Estimated by a model fitted to DFT

Compound, Functional, Remark, Interfacial work of separation [J m⁻²]
P63/mmc Mg(0001) on R-3m KLaTe2(10-11), ML-r²SCAN+rVV10, this method failed a lab check: work of separation, 0.35
film of brownmillerite Ca2Al2O5 (010) on K2NiF4-type Ba2ZrS4 (001), ML-r²SCAN+rVV10, -, 1.02
film of hexagonal NbAu2 (11-20) on ε-Cu15Si4 (110), ML-r²SCAN+rVV10, -, 3.33
film of hexagonal PdTe (10-10) on tetragonal NaMgAs (101), ML-r²SCAN+rVV10, this method failed a lab check: work of separation, 0.65
film of tetragonal Sn (100) on B2 YbIn (100), ML-r²SCAN+rVV10, -, 1.79
film of MgCu2-type ZrW2 (110) on hexagonal Zn (10-10), ML-r²SCAN+rVV10, -, 3.53
film of antifluorite K2S (111) on tetragonal SnO (001), ML-r²SCAN+rVV10, -, 0.18
F-43m LuNiSb(100) on Fm-3m PbTe(100), ML-r²SCAN+rVV10, -, 1.56
film of cubic GaP (111)A on rhombohedral RbErO2 (10-14), ML-r²SCAN+rVV10, -, 0.97
film of tetragonal YSi2 (101) on hexagonal AuSn (0001), ML-r²SCAN+rVV10, -, 2.35
film of rutile-type RuO2 (101) on hexagonal MgB2 (10-10), ML-r²SCAN+rVV10, -, 3.5
film of α-Li2O (111) on trigonal SnSe2 (0001), ML-r²SCAN+rVV10, -, 0.33
film of tetragonal BaNb4O6 (001) on monoclinic ZrSe3 (001), ML-r²SCAN+rVV10, this method failed a lab check: work of separation, 1.04
film of MAX-phase Zr2InN (0001) on tetragonal WSi2 (101), ML-r²SCAN+rVV10, -, 4.22
film of orthorhombic perovskite GdGaO3 (001) on orthorhombic CaSnO3 (001), ML-r²SCAN+rVV10, -, 3.45
film of monoclinic TaSe3 (001) on cuprite Cu2O (110), ML-r²SCAN+rVV10, this method failed a lab check: work of separation, 1.02